Surrogate-model predictions for possibly hypothetical materials (not first-principles results)

CsUNbO6 (space group P21/c); ML-PBE0; static permittivity 12